## HfNbMnRh [P4mm]
ML-r²SCAN results
localised surface plasmon Q factor (−ε1/ε2) for 633 nm light: 0.06

## monoclinic Ga8Pd3Pt2 [P2/m]
ML-r²SCAN results
localised surface plasmon Q factor (−ε1/ε2) for 633 nm light: 0.41

## tetragonal TiZnGa2 [P42/mmc]
ML-r²SCAN results
localised surface plasmon Q factor (−ε1/ε2) for 633 nm light: 0.00

## orthorhombic Ti3W2MoB4 [Amm2]
ML-r²SCAN results
localised surface plasmon Q factor (−ε1/ε2) for 633 nm light: 0.00

## tetragonal VMoP2 [I-4]
ML-r²SCAN results
localised surface plasmon Q factor (−ε1/ε2) for 633 nm light: 0.02

## tetragonal BaPd4Ga4 [I4/m]
ML-r²SCAN results
localised surface plasmon Q factor (−ε1/ε2) for 633 nm light: 0.57

## cubic Nb6W16Ge7 [Fm-3m]
ML-r²SCAN results
localised surface plasmon Q factor (−ε1/ε2) for 633 nm light: 0.00

## hexagonal NiFe4B [P6/mmm]
ML-r²SCAN results
localised surface plasmon Q factor (−ε1/ε2) for 633 nm light: 0.16

## orthorhombic Pd5Au4Ag [Fmmm]
ML-r²SCAN results
localised surface plasmon Q factor (−ε1/ε2) for 633 nm light: 0.48

## tetragonal ScMgCoCu [P4mm]
ML-r²SCAN results
localised surface plasmon Q factor (−ε1/ε2) for 633 nm light: 0.22

## orthorhombic Sr2Pd4Al3 [Cmce]
ML-r²SCAN results
localised surface plasmon Q factor (−ε1/ε2) for 633 nm light: 0.60

## orthorhombic YScNi2In4 [Amm2]
ML-r²SCAN results
localised surface plasmon Q factor (−ε1/ε2) for 633 nm light: 0.04